Approximate values from a learned model for possibly hypothetical materials (not calculations)

Formula & Symmetry & Case & Method & Result \\
\hline
Ni$_3$V$_4$Mn$_3$O$_{16}$ & P$\bar{1}$ & at 300 K & ML-r²SCAN+U & isotope-pure lattice thermal conductivity (LTC) 5 W/(m·K) \\
B3SeS2 & C2/m & - & ML-DFT-r2SCAN & average lattice thermal conductivity κ$_L$ at room temperature without isotope scattering (Boltzmann transport equation, r2SCAN) 64 W/(m·K) \\
cubic K$_3$O$_2$Rb & Fm$\bar{3}$m & at 300 K & ML-r²SCAN+rVV10 & isotope-pure lattice thermal conductivity (LTC) 2.1 W/(m·K) \\
Ca2Al2PNO2 & P-1 & at 300 K & ML-DFT-r2SCAN & isotope-pure lattice thermal conductivity (LTC) 7 W/(m·K) \\
Mg2GeS4 & I-42m & - & ML-r²SCAN+rVV10 & average lattice thermal conductivity κ$_L$ at room temperature without isotope scattering (Boltzmann transport equation, r2SCAN) 7 W/(m·K) \\
Cd$_4$TeSeSO & C2/m & at 300 K & ML-r²SCAN+rVV10 & isotope-pure lattice thermal conductivity (LTC) 1.3 W/(m·K) \\
MnFe2Ni3Pd3F18 & P21/c & at 300 K & ML-r²SCAN+U & isotope-pure lattice thermal conductivity (LTC) 4 W/(m·K) \\
Fe$_2$GaZnMn$_2$Mg$_2$O$_{12}$ & P$\bar{1}$ & at 300 K & ML-r²SCAN+U & isotope-pure lattice thermal conductivity (LTC) 9 W/(m·K) \\
BaGaBO$_3$F$_2$ & P$\bar{6}$2c & - & ML-DFT-r2SCAN & average lattice thermal conductivity κ$_L$ at room temperature without isotope scattering (Boltzmann transport equation, r2SCAN) 2.5 W/(m·K) \\
silver aluminum ditelluride (AgAlTe$_2$) & P$\bar{4}$m2 & at 300 K & ML-r²SCAN+rVV10 & isotope-pure lattice thermal conductivity (LTC) 2.1 W/(m·K) \\
Al$_2$PbNa$_4$S$_6$ & C2 & at 300 K & ML-DFT-r2SCAN & isotope-pure lattice thermal conductivity (LTC) 0.8 W/(m·K) \\
PbPoO3 & P21/c & temperature: 300 & ML-DFT-r2SCAN & average lattice thermal conductivity κ$_L$ at room temperature without isotope scattering (Boltzmann transport equation, r2SCAN) 1.2 W/(m·K) \\
Mn$_5$Na$_4$O$_{12}$ & C2 & at 300 K & ML-DFT-r2SCAN & isotope-pure lattice thermal conductivity (LTC) 9 W/(m·K) \\
Sr3Pt2O6 & C2/c & at 300 K & ML-DFT-r2SCAN & isotope-pure lattice thermal conductivity (LTC) 5 W/(m·K) \\
MgGeWN$_4$ & R3 & at 300 K & ML-DFT-r2SCAN & isotope-pure lattice thermal conductivity (LTC) 19 W/(m·K) \\
TiCa$_6$O$_8$ & Fm$\bar{3}$m & at 300 K & ML-DFT-r2SCAN & isotope-pure lattice thermal conductivity (LTC) 8 W/(m·K) \\
Cr$_2$PtO$_4$ & I4$_1$/amd & at 300 K & ML-r²SCAN+U & isotope-pure lattice thermal conductivity (LTC) 23 W/(m·K) \\
Mg2Cd2OS3 & R3m & temperature: 300 & ML-DFT-r2SCAN & average lattice thermal conductivity κ$_L$ at room temperature without isotope scattering (Boltzmann transport equation, r2SCAN) 8 W/(m·K) \\
Sr$_4$TeH$_4$S & P$\bar{4}$ & at 300 K & ML-DFT-r2SCAN & isotope-pure lattice thermal conductivity (LTC) 4 W/(m·K) \\
calcium dichloride (CaCl$_2$) & R$\bar{3}$m & at 300 K & ML-r²SCAN+rVV10 & isotope-pure lattice thermal conductivity (LTC) 4 W/(m·K) \\
InCd$_3$CaLiO$_6$ & C2 & - & ML-DFT-r2SCAN & average lattice thermal conductivity κ$_L$ at room temperature without isotope scattering (Boltzmann transport equation, r2SCAN) 3 W/(m·K) \\
K$_2$TiTeS$_2$ & Cmcm, no. 63 & temperature: 300 & ML-r²SCAN+rVV10 & average lattice thermal conductivity κ$_L$ at room temperature without isotope scattering (Boltzmann transport equation, r2SCAN) 1.2 W/(m·K) \\
Li2HgZnI4 & I-42m & at 300 K & ML-DFT-r2SCAN & isotope-pure lattice thermal conductivity (LTC) 0.6 W/(m·K) \\
InBe$_2$LiTe$_4$ & I$\bar{4}$2m & temperature: 300 & ML-DFT-r2SCAN & average lattice thermal conductivity κ$_L$ at room temperature without isotope scattering (Boltzmann transport equation, r2SCAN) 11 W/(m·K) \\